Approximate values from a learned model for materials that may not exist (not first-principles results)

YPd2Zn2 [I4/mmm], (107) surface | ML-RPBE | adsorption energy of atomic hydrogen at the GGA-RPBE level -0.2 eV
monolayer BiOBr on NiTe2 | ML-r²SCAN+rVV10 with HSE06 band edges (remark: this method failed a lab check) | Schottky barrier height for electrons -0.2 eV
Mg3Al2Ge3O12 [Ia-3d, #230], N_O defect | ML-DD-RSH-CAM (remark: further charges may be stable) | trap level Et − Ev (+/0) 3.3 eV
Ba2LaSbO6 [R-3, #148], (11-20) surface, from the bulk band edges | ML-r2SCAN | ionisation energy 5.9 eV
BaTaMg3 [Imma, #74], Va_Mg (q = 0) defect, Mg-rich limit | ML-r2SCAN | formation enthalpy 1.2 eV
amorphous Y–Al–Ge–O (26.9 at.% Y, 10.7 at.% Al, 2 at.% Ge and 60.4 at.% O) | ML-HSE06 (remark: a learned potential made the glass) | predicted band gap (tail states included) 5.0 eV
Sr3Pu2SnF18 [P-1] | ML-r²SCAN+rVV10 | electron effective mass 31 m0
In0.25Al0.75Sb/Al0.75Ga0.25Sb heterojunction, (110) orientation, at the in-plane lattice constant of In0.9375Ga0.0625As | ML-HSE06 + spin-orbit coupling (remark: this method failed a lab check) | valence-band edge of In0.25Al0.75Sb above that of Al0.75Ga0.25Sb 0.1 eV
amorphous Al–Y–O–N (24.7 at.% Al, 16.5 at.% Y, 52.9 at.% O and 5.9 at.% N) | ML-r2SCAN (remark: a learned potential made the glass) | ΔEf -3.2 eV/atom
KTeAg2Bi2 [P-3m1, #164] | ML-r2SCAN | room-temperature resistivity 56 μΩ cm
Pd(100)/single-layer Sb2Te3 contact | ML-r²SCAN+rVV10 with HSE06 band edges (remark: this method failed a lab check) | Schottky barrier height for electrons 0.0 eV
amorphous SiO2/HfO2 stack with an oxide layer whose cations are 75% gadolinium and 25% indium | ML-r2SCAN (remark: a learned potential made the glass; this method failed a lab check; the HfO2 is largely crystalline) | change in threshold voltage -0.37 V
TaRu–InAs(100) interface | ML-r2SCAN | interfacial energy per unit area (γ_int) 0.5 J/m²
LiCaAg2SnBi [P-4m2, #115] | ML-r2SCAN | Drude plasma frequency 4.2 eV
Zn3BeAl8O16 [I-42d, #122] | ML-HSE06 | optical dielectric constant 3.1
BaCo2F6 [P-1] | ML-r²SCAN+U | mh* 27 m0